Rough figures, taken from calculations and perturbed at random.

Next is diffusion of In-site Ga via In vacancies in bixbyite In₂O₃ (q=-3), where approximate r2SCAN puts the top of the highest hop in which the guest moves at about 1.9 eV.
In the approximate HSE06 description of La_Hf-Ti_Hf in HfZrO₄ (Pc, ordered alloy), the transition level above valence band (0/-1) is about 1.04 eV.
With exchange and correlation described by approximate r2SCAN, the solute-vacancy binding energy (positive if they attract) for diffusion of Rh-site Zn via Rh vacancies in fcc Rh is 0.00 eV.
Within the approximate r2SCAN approximation, the binding energy (positive if they attract) (Hf_In(+1) + Hf_In(+1) → Hf_In–Hf_In(+2)) for Hf on In's site next to Hf on In's site in InGaZnO4 (P2/m, an ordered alloy) takes the value about 0.17 eV.
With exchange and correlation described by approximate HSE06, the metastable transition level below conduction band (-1/-2) for Si_Al-Si_Al in α-Al₂O₃ (R-3c) is 1.97 eV.
Approximate r2SCAN | the fluorine interstitial at the interface between In₀.₅Al₀.₅As and the InP(001) substrate (incorporated dose: 0.72x10^14 at/cm2) | segregation energy (from the interior of In0.5Al0.5As) | -0.01 eV
If you need the segregation energy from the bulk for the Si/amorphous Ni₀.₅₀Si₀.₅₀ interface (sample 3) with P in place of Si at site 4 of layer 1 (neighboring atoms: 1 Ni and 4 Si), approximate r2SCAN (Ansatz, on VASP's structure) gives -0.73 eV.
At the approximate HSE06 level, the shift of the band offsets (Ge less Si0.25Ge0.75) for Pb in place of Ge or Si at the interface of Ge on Si0.25Ge0.75(001) (1.59×10¹⁴ per cm²) (remark: the alloy is an ordered stand-in) is 0.0 eV.
The value we adopt for the approximate r2SCAN (Ansatz, on VASP's structure) shift of the electron barrier of the Si/amorphous Co₀.₅₀Si₀.₅₀ interface (sample 2) with S in place of Si at site 4 of layer 2 (neighboring atoms: 1 Co and 4 Si) is about -0.6 eV.
Modelling a solid solution of chromium in titanium at a temperature of 450 K with approximate r2SCAN, one finds that the free energy of segregation to grain boundaries is -0.10 eV.
The table lists the approximate r2SCAN (VASP, on a learned potential's structure, grain ang: 14, mesh ang: 32, relaxed ang: 10) segregation energy per defect for a Σ5(210) grain boundary in Ir with substitutional S at the loose site as about -2.3 eV.
The predicted valence offset (film less substrate) for tetragonal KN₃(112)/orthorhombic GeS(100), using approximate r2SCAN+rVV10 with HSE06 band edges, is -0.90 eV.
For the upper bound on the migration barrier (in all three dimensions) for Auᵢ diffusion in rutile SnO₂ (q=+1), the approximate r2SCAN value is 0.87 eV.
The hole barrier from the lower sheet into the upper for MoTe₂/antimonene bilayer (remark: this method failed a lab check: barrier for holes), according to approximate r2SCAN+rVV10 with HSE06 band edges, is about 0.2 eV.
Note that the approximate r2SCAN+rVV10 work of separation for P-3m1 Ba3MgNb2O9(11-20) on Fm-3m Mg2Sn(110) is 1.3 J/m².
